Estimates for ideal, clean interfaces

formula & theory & remark & W_sep [J/m2] \\
\hline
P4/mmm TiAlN2(110) [rock salt (100)] on Imma BaPbO3(100) & surrogate r2SCAN+rVV10 & this method failed a lab check: work of separation & 3.55 \\